Estimates for ideal, clean interfaces

Calculations on the cobalt distannide (101)/dysprosium(10-11) interface with estimated r2SCAN+rVV10 yield a work of separation of 2.42 J/m².
Calculations on nickel monoaluminide (110) bonded to TiSi-terminated pentatitanium trisilicide (10−11) (Mn5Si3 type) with estimated r2SCAN+rVV10 (remark: this method has passed no lab check, and failed one on pairs that react) yield a work of separation of 2.84 J/m².
Calculations on the gold(110)/tetragonal lead titanate (210) interface with estimated r2SCAN+rVV10 (remark: this method failed a lab check: work of separation) yield a work of separation of 1.04 J/m².
With estimated r2SCAN+rVV10, we obtain for beryllium(0001) bonded to dinickel boride (101) (CuAl2 type) (remark: this method has passed no lab check, and failed one on pairs that react) a work of separation of 4.23 J/m².
Calculations on the magnesium diboride (10-11)/NbIr3(100) interface with estimated r2SCAN+rVV10 yield a work of separation of 4.24 J/m².
Calculations on Cr(110) on B-ended NbB2(0001) (aluminium diboride structure) with estimated r2SCAN+rVV10 (remark: this method has passed no lab check, and failed one on pairs that react) yield a work of separation of 4.87 J/m².
Calculations on the Ti4O5(101)/NiMnSb(110) interface with estimated r2SCAN+rVV10 yield a work of separation of 2.61 J/m².
Calculations on the δ-NbN(100)/gallium(100) interface with estimated r2SCAN+rVV10 yield a work of separation of 1.45 J/m².
Calculations on the tantalum diboride (10-11)/NbIr3(100) interface with estimated r2SCAN+rVV10 yield a work of separation of 4.56 J/m².
With estimated r2SCAN+rVV10, we obtain for the aluminum diboride (0001)/SrSn(001) interface a work of separation of 1.38 J/m².
Calculations on Fm-3m Al(111) on Cmcm SrSn(010) with estimated r2SCAN+rVV10 yield a work of separation of 0.93 J/m².
With estimated r2SCAN+rVV10, we obtain for Pm-3n Mo3Si(110) on P21/m HfS3(001) (remark: this method failed a lab check: work of separation) a work of separation of 2.93 J/m².